Output of a DFT surrogate for real and hypothetical materials (not calculations)

When amorphous germanium-antimony-selenium-sulfur (20 at.% Ge, 12 at.% Sb, 38 at.% Se and 30 at.% S) is calculated with ML-hybrid DFT (HSE06) (remark: a learned potential made the glass), the predicted gap without tail states is 2.52 eV.
When the (111) surface plane of SnPt2Ho in #225 is calculated with ML-DFT (r2SCAN), the work function is 4.68 eV.
We ran ML-DFT (r2SCAN) on SnZn4Li5Sb3 in #111 and found that its formation energy is -0.42 eV per atom.
We ran ML-BEEF-vdW, on RPBE's structures on the (21-30) surface of La2Pd3Sb in P63/mmc and found that its adsorption energy of CO by BEEF-vdW is -1.22 eV.
When the (001) surface plane of ScZn2AgO4 in #121 (from the bulk band edges) is calculated with ML-hybrid DFT (HSE06), the ionization energy is 6.27 eV.
When the (105) surface plane of Cu4Mg5P in #123 is calculated with ML-DFT (r2SCAN), the work function is 3.87 eV.
When KHfF5 in P21/c is calculated with ML-DFT (r2SCAN), the electronic permittivity by r2SCAN is 2.21.
We ran ML-DFT (r2SCAN) on Al2CuIr2MnTi2 in #115 and found that its bulk modulus is 204 GPa.
We ran ML-r2SCAN+rVV10 on CdAgTlGeS4 in #82 and found that its shear modulus is 12.9 GPa.
When ZnBa8 in #225 is calculated with ML-DFT (r2SCAN), the predicted band gap is 0.00 eV.
We ran ML-r2SCAN+rVV10 with HSE06 band edges on S on Zn's site in MgZn2S3 in Cc (in the growth that favours it most) (remark: further charges may be stable) and found that its formation energy with Fermi level in mid gap is 2.38 eV.
When Ir4Ni4Y in #227 is calculated with ML-DFT (r2SCAN), the phonon-limited resistivity at 300 K is 62 μΩ cm.
We ran ML-r2SCAN+rVV10 with HSE06 band edges on the BiOCl(001)–Nb(110) interface and found that its electron barrier is -0.09 eV.
When the (110) surface plane of Sr2MgSi4NiO12 in #15 is calculated with an ML model of the study of adsorption in HSE06+D4 (starting from r2SCAN's structures), the adsorption energy of H by HSE06+D4 is -0.10 eV.
When the (010) surface of Hf3Ti7N8 in Cm is calculated with ML-DFT (r2SCAN), the work function is 2.87 eV.
We ran ML-r2SCAN with HSE06 band edges on MnSi deposited on β-Ga2O3(100) (remark: this method failed a lab check) and found that its electron barrier is 0.24 eV.
When ReB2 deposited on Si(001), with Au segregated at the interface is calculated with ML-DFT (r2SCAN), the interface energy is 2.20 J/m².
We ran ML-DFT (r2SCAN) on MnThSi2 in #63 and found that its bulk modulus is 107 GPa.
When a dilute Mg solute in iridium in #225 is calculated with ML-DFT (r2SCAN), the heat of solution from its element is -0.77 eV.
When Ta3Ru5 in Pbam is calculated with ML-DFT (r2SCAN), the shear modulus is 122 GPa.
When GdSr2O4 in #139 is calculated with ML-DFT (r2SCAN), the shear modulus is 49 GPa.
We ran ML-r2SCAN+rVV10 on PdBr2 in R-3 and found that its mean lattice thermal conductivity with one isotope of each element at 300 K by the Boltzmann equation in r2SCAN is 1.00 W/(m K).
When amorphous Sc-doped SiO2 (10 cation % Sc) is calculated with an ML model of a learned potential, the density is 2.27 g/cm³.
When MgCs5AtBr6 in #137 is calculated with ML-r2SCAN+rVV10, the formation energy is -1.89 eV per atom.